Output of a DFT surrogate for materials that may not exist (not simulated directly):

a-Sc₀.₆La₀.₄O₁.₅/GaN
functional: ML-r2SCAN with hybrid band edges
remark: a learned potential made the glass; this method failed a lab check
CBO (Sc₀.₆La₀.₄O₁.₅ minus GaN): 1.74 eV